Note: every value here is a machine-learned estimate of the named method's result; none was calculated or measured. Some random noise has been added.

For a system consisting of an interstitial vanadium atom added to a vacant site bordered by one Sb in substitutional positions in silicon, the ML-HSE06 interstitial trapping energy (energy before capture minus energy after, neutral charge states throughout) is 2.47 eV.
The short answer is that the ML-HSE06 neutral-pair binding energy for one Pd atom in an interstitial position and the W_i defect side by side in SiGe, ordered as zinc blende (the real alloy is random) is 1.1 eV.
The ML-HSE06 value of the interstitial trapping energy (energy before capture minus energy after, neutral charge states throughout) for the Be2V complex in Ge with Au at an interstitial site attached is 4.6 eV.
Property: neutral binding energy (referenced to the two isolated neutral defects, positive if pairing is favoured); system: a single Li atom replacing Ge immediately neighbouring Au at an interstitial site in SiGe, ordered as zinc blende (the real alloy is random); ML-HSE06 value: 3.84 eV.
Checked the ML-HSE06 incremental binding energy (separate cluster and interstitial minus the combined complex, all neutral) for a vacancy with four Ga on neighbouring lattice sites in germanium after capturing Ru at an interstitial site and got 2.52 eV.
The ML-HSE06 number for the neutral-pair binding energy of the 1NN complex of O at an interstitial site with one Li atom in place of a host Ge atom in SiGe is about 2.37 eV.
The ML-HSE06 prediction for the defect-defect binding energy of a complex of an extra Cu atom between lattice sites and an extra Fe atom between lattice sites at nearest-neighbour separation in Ge (remark: all defects neutral) is 0.8 eV.
[ML-HSE06] The pair binding energy for silicon containing substitutional Zn on the Si site and the Fe_i defect as nearest neighbours (remark: all defects neutral) is about 2.10 eV.
